Neural-network predictions:

## YSc3Zn2Ag2 (P4/mmm)
ML-r2SCAN results
heat of formation: -0.32 eV/atom

## RbSScSe (R3m)
ML-r2SCAN+rVV10 results
heat of formation: -1.93 eV/atom

## intermetallic W4Zn3 (P21/m)
ML-r2SCAN results
heat of formation: 0.06 eV/atom

## Sr2Ta2O7 (Fd-3m)
ML-PBEsol results
heat of formation: -3.06 eV/atom